Surrogate-model predictions

Compound	Functional	Remark	Result
Pt(110) grown on TeO2(110)	ML-predicted r2SCAN+rVV10	this method failed a lab check: work of separation	work of separation per unit area 1.3 J/m²
CoSn(20-21) grown on BiInO3(010)	ML-predicted r2SCAN+rVV10	this method failed a lab check: work of separation	work of separation per unit area 1.27 J/m²
Fm-3m HfC(100) on C2/c GdNbO4(110)	ML-predicted r2SCAN+rVV10	this method failed a lab check: work of separation	work of separation per unit area 1.14 J/m²
NaScO2(10-14) grown on ScPtSb(100)	ML-predicted r2SCAN+rVV10	-	work of separation per unit area 0.67 J/m²
Dy(10-11) grown on Nb3Sn(111)	ML-predicted r2SCAN+rVV10	-	work of separation per unit area 2.91 J/m²
LaAsTe(101) grown on Cu2CdSnS4(001)	ML-predicted r2SCAN+rVV10	-	work of separation per unit area 0.51 J/m²
Fm-3m PaN(100) on R3m GeTe(11-20)	ML-predicted r2SCAN+rVV10	this method failed a lab check: work of separation	work of separation per unit area 1.51 J/m²
TiAl(101)/VC(001) stack	ML-predicted r2SCAN+rVV10	this method has passed no lab check, and failed one on pairs that react	interface separation energy 3.21 J/m²
ScNi2(110) grown on MgV2O6(001)	ML-predicted r2SCAN+rVV10	this method failed a lab check: work of separation	work of separation per unit area 2.42 J/m²
Bi(0001)/InTaO4(−111) stack	ML-predicted r2SCAN+rVV10	this method failed a lab check: a work of adhesion's change between two substrates	interface separation energy 0.43 J/m²
Rh(111) grown on MgCu2(110)	ML-predicted r2SCAN+rVV10	-	work of separation per unit area 3.73 J/m²
CaZnF4(112) grown on ThSiO4(100)	ML-predicted r2SCAN+rVV10	-	work of separation per unit area 1.49 J/m²
Cu3Sn(001) grown on CsCl(110)	ML-predicted r2SCAN+rVV10	this method failed a lab check: work of separation	work of separation per unit area 0.32 J/m²
Ti3InN(100) grown on PbSe(100)	ML-predicted r2SCAN+rVV10	this method failed a lab check: work of separation	work of separation per unit area 1.74 J/m²
AuSn4(001) grown on Sb2Te3(0001)	ML-predicted r2SCAN+rVV10	this method failed a lab check: work of separation	work of separation per unit area 0.39 J/m²
Pm-3m Sc3InN(110) on P63/mmc Tc(10-11)	ML-predicted r2SCAN+rVV10	-	work of separation per unit area 3.14 J/m²
InGaSb2(100) [zincblende (110)] grown on LaRhO3(001)	ML-predicted r2SCAN+rVV10	-	work of separation per unit area 1.38 J/m²
V3Ge(110) grown on NbIr(101)	ML-predicted r2SCAN+rVV10	-	work of separation per unit area 4.85 J/m²
Fm-3m Al(111) on Fm-3m InTe(111)	ML-predicted r2SCAN+rVV10	-	work of separation per unit area 0.93 J/m²
LiTl(110) grown on Pt2Si(101)	ML-predicted r2SCAN+rVV10	-	work of separation per unit area 2.2 J/m²
R-3m Sb2Te3(0001) on R-3m CaCN2(01-12)	ML-predicted r2SCAN+rVV10	-	work of separation per unit area 0.31 J/m²
La4Ti3O12(10-14) grown on SnO(001)	ML-predicted r2SCAN+rVV10	-	work of separation per unit area 0.38 J/m²
Im-3m Nb(100) on Cmcm Pd3S(111)	ML-predicted r2SCAN+rVV10	-	work of separation per unit area 4.82 J/m²
PtGe2(010) grown on SnO2(110)	ML-predicted r2SCAN+rVV10	this method failed a lab check: work of separation	work of separation per unit area 1.27 J/m²
NbIr(101) grown on trigonal GeO2(10-10)	ML-predicted r2SCAN+rVV10	this method failed a lab check: work of separation	work of separation per unit area 3.83 J/m²
Mo2N(001) grown on MgAg(110)	ML-predicted r2SCAN+rVV10	-	work of separation per unit area 2.31 J/m²
Fm-3m CaS(100) on C2/m Gd3BiO3(20-1)	ML-predicted r2SCAN+rVV10	-	work of separation per unit area 0.76 J/m²
P-3m1 Ti2O(0001) on R-3m Al4C3(0001)	ML-predicted r2SCAN+rVV10	this method failed a lab check: work of separation	work of separation per unit area 2.26 J/m²
Al(111)/rutile-structured GeO2(101) stack	ML-predicted r2SCAN+rVV10	this method failed a lab check: a work of adhesion's change between two substrates	interface separation energy 2.35 J/m²
Rb2S3(100) grown on HfSe3(001)	ML-predicted r2SCAN+rVV10	-	work of separation per unit area 0.26 J/m²
Pnma Co2Si(100) on Ibam Ba2ZnBi2(010)	ML-predicted r2SCAN+rVV10	this method failed a lab check: work of separation	work of separation per unit area 1.72 J/m²
TaN(10-10) [P-6m2] grown on Er(10-10)	ML-predicted r2SCAN+rVV10	-	work of separation per unit area 3.55 J/m²